Ge2Pd5Zr2 (P4/mmm) | ML-r²SCAN | plasmonic FOM (−Re ε/Im ε) at 633 nm: 0.13
Al2C3N3Zr8 (P-3m1) | ML-r²SCAN | plasmonic FOM (−Re ε/Im ε) at 633 nm: 0.06